P21/c As2S3(010) on Pmn21 WS2(001) / ML-r²SCAN+rVV10 (remark: this method failed a lab check) / work of separation 0.26 J/m²
K2CdO2 (Pbcn), C incorporated on the O sublattice (C(O)) / ML-HSE06 (remark: further charges may be stable) / transition level above valence band (0/-1) 2.75 eV